Estimates, from a fitted model

ML-estimated high-frequency dielectric constant
Sr₂La₂Al₂I₂O₁₃ | 3.70
Ba2GaAsO6 | 3.46
Sr0.08Eu0.92O | 7.1
KAlSb₂O₇ | 3.12
CsLaO2 | 3.76
ZnBi₂S₄ | 10.0
CeHoO3 | 3.91
Al₀.₈₆In₀.₁₄P | 7.6
Zn₀.₁₁Mn₀.₈₉Ga₂Se₄ | 6.5
ErNbS₄ | 8.4
orthorhombic dysprosium indate | 3.95
MnBi₀.₂₂Sb₁.₇₈Te₄ | 30.0
GeTe₂Se₆ | 12.0
Gd₂NF₃ | 3.75
P6₃mc Al₀.₉In₀.₁N | 4.34
Ba2Cu2Fe12O22 | 5.5
C2/m V0.95P0.05O2 | 6.8
LiSSiN | 4.30
Ce₂CuCoO₆ | 6.6
Tm₂Be₃S₆ | 5.7
Zr₁.₀₃Te₀.₄S₁.₆ | 9.3
CaBa3Hf4O12 | 4.19